# A fitted model's guesses for materials that may not exist (not calculations)

We ran ML-r2SCAN with HSE06's shift on melt-quenched amorphous Ta₁₉.₃Si₁₀.₈O₆₉.₉ (remark: a learned potential made the glass; this method failed a lab check) and found that its predicted Tauc gap is 4.94 eV.
We ran ML-r2SCAN meta-GGA on Ac₂Hf₂O₇ (210) (Fd-3m) and found that its ionization potential is 4.78 eV.
When AuSc₃S₄ (R-3m) is calculated with ML-r2SCAN meta-GGA, the formation energy is -1.83 eV per atom.
We ran an ML model of an optimally tuned hybrid on C₈H₃₄Al₂N₆O₁₆P₄ (P-1) and found that its predicted band gap is 9.57 eV.